These calculated values have been blurred a little, so none is exact.

Within the approximate DFT-r2SCAN approximation, the ΔE for impurity transfer (bulk Si → bulk Si₀.₇₅Ge₀.₂₅) for H as an interstitial at the interface of Si0.75Ge0.25 on Si(001) (1.69×10¹⁴ per cm²) (remark: the alloy is an ordered stand-in) takes the value 0.06 eV.
The approximate DFT-r2SCAN prediction for the impurity energy difference (Al₀.₂₅Ga₀.₇₅N bulk minus GaN bulk) of the Sc-on-Al or Sc-on-Ga substitutional defect at the interface of Al₀.₂₅Ga₀.₇₅N on (0001) GaN (2.85×10¹⁴ atoms/cm²) is -0.1 eV.
Note on Cd replacing Al, Ga or In at the interface of In₀.₅Al₀.₅As grown on (001) In₀.₅Ga₀.₅As (1.44×10¹⁴ atoms/cm²): impurity energy difference (In₀.₅Al₀.₅As bulk minus In₀.₅Ga₀.₅As bulk) with approximate DFT-HSE06 is about 0.23 eV.
In this work, the ΔE for impurity transfer (bulk Si → bulk Si₀.₇₅Ge₀.₂₅) for Sb_Ge or Sb_Si at the Si₀.₇₅Ge₀.₂₅/Si(110) interface (1.19×10¹⁴ atoms/cm²) (remark: the alloy is an ordered stand-in) at the approximate DFT-r2SCAN level is about -0.02 eV.
Approximate DFT-HSE06 | the Al-on-Ga or Al-on-In substitutional defect at the interface of In₀.₂₅Ga₀.₇₅As on (001) GaAs (1.56×10¹⁴ atoms/cm²) | impurity energy difference (In₀.₂₅Ga₀.₇₅As bulk minus GaAs bulk) | 0.02 eV
This section concerns interstitial Li at the Ge/Si₀.₂₅Ge₀.₇₅(001) interface (1.59×10¹⁴ atoms/cm²) (remark: the alloy is an ordered stand-in), whose energy to move the impurity from the Si₀.₂₅Ge₀.₇₅ interior to the germanium interior in approximate DFT-HSE06 is about 0.1 eV.
The predicted impurity energy difference (In₀.₂₅Ga₀.₇₅N bulk minus GaN bulk) for B in place of Ga or In at the interface of In0.25Ga0.75N on GaN(0001) (2.85×10¹⁴ per cm²), using approximate DFT-r2SCAN, is -0.62 eV.
Approximate DFT-HSE06 | nitrogen substituted for arsenic at the interface of In₀.₅Al₀.₅As grown on In₀.₅Ga₀.₅As(001) (1.44×10¹⁴ atoms/cm²) | impurity energy difference (In₀.₅Al₀.₅As bulk minus In₀.₅Ga₀.₅As bulk) | about -0.7 eV
The approximate DFT-r2SCAN data give the energy to move the impurity from the Si₀.₂₅Ge₀.₇₅ interior to the germanium interior for Cu as an interstitial at the interface of Ge on Si0.25Ge0.75(001) (1.59×10¹⁴ per cm²) (remark: another sort of site lies lower; the alloy is an ordered stand-in) as 0.1 eV.
The ΔE for impurity transfer (bulk Si → bulk Si₀.₇₅Ge₀.₂₅) for the Si₀.₇₅Ge₀.₂₅/Si(110) interface containing Na interstitials (1.19×10¹⁴ atoms/cm²) (remark: the alloy is an ordered stand-in), according to approximate DFT-r2SCAN, is -0.24 eV.
Note on S in place of Ge or Si at the interface of Si0.5Ge0.5 on Si(001) (1.69×10¹⁴ per cm²) (remark: the alloy is an ordered stand-in): ΔE for impurity transfer (bulk Si → bulk Si₀.₅Ge₀.₅) with approximate DFT-r2SCAN is -0.08 eV.
Note that the approximate DFT-HSE06 impurity energy difference (Al₀.₅Ga₀.₅As bulk minus GaAs bulk) for bismuth substituted for arsenic at the interface of Al₀.₅Ga₀.₅As grown on GaAs(001) (1.56×10¹⁴ atoms/cm²) is 0.19 eV.
Within the approximate DFT-r2SCAN approximation, the impurity energy difference (In₀.₂₅Ga₀.₇₅As bulk minus GaAs bulk) for C in place of As at the interface of In0.25Ga0.75As on GaAs(001) (1.56×10¹⁴ per cm²) takes the value about -0.25 eV.
Question: For the B-on-Ga or B-on-In substitutional defect at the interface of In₀.₅Ga₀.₅P on (001) GaAs (1.56×10¹⁴ atoms/cm²), what is the impurity energy difference (In₀.₅Ga₀.₅P bulk minus GaAs bulk) in approximate DFT-r2SCAN? Answer: -0.07 eV.
Using approximate DFT-HSE06, we find that the impurity energy difference (In₀.₅Al₀.₅P bulk minus In₀.₅Ga₀.₅P bulk) for Bi in place of P at the interface of In0.5Al0.5P on In0.5Ga0.5P(001) (1.55×10¹⁴ per cm²) is 0.1 eV.
If you need the impurity energy difference (Al₀.₂₅Ga₀.₇₅N bulk minus GaN bulk) for sulfur substituted for nitrogen at the interface of Al₀.₂₅Ga₀.₇₅N grown on GaN(0001) (2.85×10¹⁴ atoms/cm²), approximate DFT-r2SCAN gives about 0.12 eV.
The value we adopt for the approximate DFT-HSE06 E(impurity in Ge) − E(impurity in Si) of the Ge/Si(111) heterojunction with Al on an interfacial Ge or Si site (1.95×10¹⁴ atoms/cm²) is about -0.8 eV.
